triclinic Al$_8$Zn$_3$Ga$_2$Sn$_3$P$_{16}$ (P-1), silicon substituting for aluminum
functional: ML-r²SCAN with HSE06 band edges
remark: further charges may be stable
acceptor ionization energy (0/-1): 2.13 eV

hexagonal Ba$_3$Sr$_3$Sb$_2$N$_2$ (P6$_3$/mmc), rubidium substituting for barium
functional: ML-HSE06
remark: further charges may be stable
acceptor ionization energy (0/-1): 0.00 eV

orthorhombic RuC$_4$S$_4$ (Ibam), vacancy on the sulfur sublattice
functional: ML-HSE06
remark: further charges may be stable
acceptor ionization energy (0/-1): 1.23 eV

Ag2HgGeTe2S2 (C2), Bi on Hg's site
functional: ML-r²SCAN+rVV10 with HSE06 band edges
remark: further charges may be stable
acceptor ionization energy (0/-1): 0.84 eV

orthorhombic YAgSe$_2$ (P2$_1$2$_1$2$_1$), magnesium substituting for yttrium
functional: ML-HSE06
remark: further charges may be stable
acceptor ionization energy (0/-1): 0.02 eV

monoclinic Zn$_2$Si$_2$AsP$_3$ (C2), lithium substituting for zinc
functional: ML-r²SCAN with HSE06 band edges
remark: further charges may be stable
acceptor ionization energy (0/-1): 0.02 eV

GaP (F-43m), Ti on Ga's site
functional: ML-HSE06
remark: further charges may be stable
acceptor ionization energy (0/-1): 1.71 eV

monoclinic C$_7$H$_6$N$_2$S$_3$ (P2$_1$/c), vacancy on the nitrogen sublattice
functional: ML-r²SCAN with HSE06 band edges
remark: further charges may be stable
acceptor ionization energy (0/-1): 2.28 eV

orthorhombic Cu$_2$CdSiTe$_2$S$_2$ (Fmm2), arsenic substituting for silicon
functional: ML-HSE06
remark: further charges may be stable
acceptor ionization energy (0/-1): 0.83 eV

tetragonal BaAg$_2$O$_2$ (I4$_1$/amd), carbon substituting for oxygen
functional: ML-HSE06
remark: further charges may be stable
acceptor ionization energy (0/-1): 2.27 eV

tetragonal Li$_8$N$_2$Se (I4$_1$md), fluorine substituting for selenium
functional: ML-DD-RSH-CAM
remark: further charges may be stable
acceptor ionization energy (0/-1): 3.02 eV

Mg3Te2Se (Cc), Li on Mg's site
functional: ML-r²SCAN+rVV10 with HSE06 band edges
remark: further charges may be stable
acceptor ionization energy (0/-1): 0.87 eV

Ca5Si2N6 (C2/m), Na on Ca's site
functional: ML-HSE06
remark: further charges may be stable
acceptor ionization energy (0/-1): 0.38 eV

monoclinic Ga$_2$O$_3$ (gallia) (C2/c), magnesium substituting for gallium
functional: ML-HSE06
remark: further charges may be stable
acceptor ionization energy (0/-1): 0.81 eV

tetragonal RaCuOF (P4/nmm), vacancy on the copper sublattice
functional: ML-HSE06
remark: further charges may be stable
acceptor ionization energy (0/-1): 0.32 eV

ZrSiGe2O8 (P1), interstitial Zr
functional: ML-r²SCAN with HSE06 band edges
remark: further charges may be stable
acceptor ionization energy (0/-1): 4.78 eV

tetragonal BaCu$_2$O$_2$ (I4$_1$/amd), chlorine substituting for oxygen
functional: ML-r²SCAN with HSE06 band edges
remark: further charges may be stable
acceptor ionization energy (0/-1): 2.19 eV

orthorhombic Hg$_2$BeTe$_3$ (Cmc2$_1$), indium substituting for beryllium
functional: ML-r²SCAN+rVV10 with HSE06 band edges
remark: further charges may be stable
acceptor ionization energy (0/-1): 1.15 eV

triclinic CaSi$_2$O$_5$, vacancy on the oxygen sublattice
functional: ML-r²SCAN with HSE06 band edges
remark: further charges may be stable
acceptor ionization energy (0/-1): 6.42 eV

tetragonal AgGaSe$_2$ (silver gallium diselenide) (I-42d), tantalum substituting for gallium
functional: ML-r²SCAN+rVV10 with HSE06 band edges
remark: further charges may be stable
acceptor ionization energy (0/-1): 1.76 eV

rhombohedral BiSbTe$_3$ (R3m), tin substituting for bismuth
functional: ML-DD-RSH-CAM
remark: further charges may be stable
acceptor ionization energy (0/-1): 0.00 eV

SrGeSeO6 (P-31c), Sr vacancy
functional: ML-r²SCAN with HSE06 band edges
remark: further charges may be stable
acceptor ionization energy (0/-1): 1.44 eV

monoclinic CaAgSbTe$_3$ (P2$_1$/m), lithium substituting for calcium
functional: ML-DD-RSH-CAM
remark: further charges may be stable
acceptor ionization energy (0/-1): 0.00 eV

monoclinic Na$_6$W$_3$O$_8$(TeO$_3$)$_4$ (C2/c), vacancy on the tellurium sublattice
functional: ML-HSE06
remark: further charges may be stable
acceptor ionization energy (0/-1): 1.87 eV

monoclinic Rb$_3$IrF$_6$ (C2/m), vacancy on the fluorine sublattice
functional: ML-r²SCAN with HSE06 band edges
remark: further charges may be stable
acceptor ionization energy (0/-1): 2.81 eV

orthorhombic scandium molybdate, manganese substituting for oxygen
functional: ML-r²SCAN with HSE06 band edges
remark: further charges may be stable
acceptor ionization energy (0/-1): 4.47 eV

Zn2Ge2AsP3 (C2), Li on Zn's site
functional: ML-r²SCAN with HSE06 band edges
remark: further charges may be stable
acceptor ionization energy (0/-1): 0.01 eV

tetragonal ScZn$_2$InS$_4$ (I-42m), chlorine substituting for sulfur
functional: ML-r²SCAN with HSE06 band edges
remark: further charges may be stable
acceptor ionization energy (0/-1): 2.16 eV

Si2TeS2 (Cc), S vacancy
functional: ML-r²SCAN+rVV10 with HSE06 band edges
remark: further charges may be stable
acceptor ionization energy (0/-1): 2.19 eV

orthorhombic ZnScInTe$_3$ (Pnma), vacancy on the scandium sublattice
functional: ML-r²SCAN with HSE06 band edges
remark: further charges may be stable
acceptor ionization energy (0/-1): 0.01 eV

tetragonal MgPt$_2$S$_3$ (P4$_1$2$_1$2), nitrogen substituting for sulfur
functional: ML-HSE06
remark: further charges may be stable
acceptor ionization energy (0/-1): 0.65 eV

BaSm4Si5O17 (P21/m), Ba on Sm's site
functional: ML-HSE06
remark: further charges may be stable; 4f levels left out
acceptor ionization energy (0/-1): 0.87 eV